# Values estimated by a neural network for known or invented materials (not first-principles results)

ML-r2SCAN shifted to the HSE06 gap run on monoclinic ZrTiSrBaO6 (No. 12) finished: birefringence at 589 nm = 0.0072
ML-r2SCAN+rVV10 shifted to the HSE06 gap run on orthorhombic PoOF2 (No. 52) finished: birefringence at 589 nm = 0.107